Approximate values from a learned model for known or invented materials.

C$_9$H$_{14}$Br$_4$ (P-1, no. 2) by ML-r²SCAN+rVV10 -> effective mass of a hole (m*$_h$) 6 mₑ
SrSiP$_2$ (I-42d, no. 122) by ML-r²SCAN+rVV10 -> effective mass of a hole (m*$_h$) 0.5 mₑ
C$_{15}$H$_{16}$Ta$_2$O$_2$ (P-1, no. 2) by ML-r²SCAN+rVV10 -> effective mass of a hole (m*$_h$) 11 mₑ
Si$_{17}$H$_{15}$BrO (P-1, no. 2) by ML-r²SCAN+rVV10 -> effective mass of a hole (m*$_h$) 2.3 mₑ
Rb$_2$Ag$_2$PuSe$_4$ (C2/m, no. 12) by ML-r²SCAN+rVV10 -> effective mass of a hole (m*$_h$) 1.2 mₑ
Y$_2$SnS$_4$ (R-3m, no. 166) by ML-r2SCAN meta-GGA -> effective mass of a hole (m*$_h$) 0.9 mₑ
MnGaAlTe$_3$Se (Pmn2$_1$, no. 31) by ML-r2SCAN meta-GGA -> effective mass of a hole (m*$_h$) 0.8 mₑ
Sr$_2$Ca$_2$Mg$_2$AsP$_3$ (P2$_1$2$_1$2$_1$, no. 19) by ML-r²SCAN+rVV10 -> effective mass of a hole (m*$_h$) 0.7 mₑ
MnFeIn$_2$O$_6$ (Pc, no. 7) by ML-r2SCAN meta-GGA -> effective mass of a hole (m*$_h$) 3.0 mₑ
Hf2Mg2TaMn2O10 (P-1) by ML-r2SCAN meta-GGA -> effective mass of a hole (m*$_h$) 13 mₑ
C8H7BrClNO (P21/c) by ML-r²SCAN+rVV10 -> effective mass of a hole (m*$_h$) 6 mₑ
GaSi$_2$As (I-42d, no. 122) by ML-r²SCAN+rVV10 -> effective mass of a hole (m*$_h$) 0.3 mₑ
Tm$_4$Y$_3$P$_3$S$_6$ (P31m, no. 157) by ML-r2SCAN meta-GGA -> effective mass of a hole (m*$_h$) 0.6 mₑ
LiTlMnCl$_4$ (P2$_1$/m, no. 11) by ML-r²SCAN+U+rVV10 -> effective mass of a hole (m*$_h$) 2.6 mₑ
Si$_{14}$N$_4$Cl$_4$H$_6$ (Cmmm, no. 65) by ML-r²SCAN+rVV10 -> effective mass of a hole (m*$_h$) 0.7 mₑ
C$_5$H$_9$N$_2$O$_8$Y (C222$_1$, no. 20) by ML-r²SCAN+rVV10 -> effective mass of a hole (m*$_h$) 6 mₑ